Estimated by a model fitted to DFT

ML-estimated HSE06 predicts that one Ti atom in place of a host Ga atom paired with one P atom in place of a host O atom at nearest-neighbour distance in β-Ga2O3 (remark: shallow levels aren't counted) has a (+6/+4) level measured from the valence band maximum of 1.16 eV.
ML-estimated HSE06 predicts that a single Ge atom replacing Ca immediately neighbouring Si occupying one Ca site in fluorite CaF2 (remark: shallow levels aren't counted) has a ε(+4/+2) − E_V of 4.05 eV.